Machine-learning estimates, not calculations

Within estimated HSE06, the nearest-neighbour configuration of substitutional Zn on the Si site and the H interstitial in low quartz (SiO2) is found to have a complex binding energy for total charge 0 of 2.26 eV.
The Li_Ga-Sn_Ga pair in wurtzite GaN was studied in ML-estimated HSE06, where its neutral binding energy equals 3.23 eV.
Within estimated HSE06, Cu on Hf's site next to Nb on Hf's site in monoclinic HfO2 is found to have a binding energy (positive if they attract) (Fermi level at mid-gap) of 0.77 eV.
Sn on C's site next to interstitial F in 4H-SiC in P63mc was studied in estimated HSE06, where its binding energy (positive if they attract) (Sn_C(+1) + F_i(-1) → Sn_C–F_i(0)) equals 1.24 eV.
Si substituting for Zr paired with a Fe_i interstitial in monoclinic ZrO2 was studied in ML-estimated HSE06, where its energy gain upon Si_Zr(0) + Fe_i(0) → Si_Zr–Fe_i(0) equals 0.98 eV.
In substituting for Ga paired with Li replacing a Ga atom in β-Ga2O3 in C2/m was studied in ML-estimated HSE06, where its binding energy for all-neutral constituents equals 0.08 eV.
Within ML-predicted HSE06, a complex of Se occupying one As site and an extra Na atom between lattice sites at nearest-neighbour separation in cubic GaAs is found to have a binding energy (positive if they attract) (Se_As(+1) + Na_i(+1) → Se_As–Na_i(+2)) of -0.4 eV.
Within ML-estimated HSE06, a complex of a chromium atom at an interstitial site and a fluorine interstitial in silicon is found to have a pair binding energy at total charge 0 of 1.06 eV.
Within ML-predicted HSE06, Ba on Al's site next to Nb on Al's site in sapphire (Al2O3) is found to have a binding energy (attraction positive) for Ba_Al(0) + Nb_Al(+2) → Ba_Al–Nb_Al(+2) of 0.65 eV.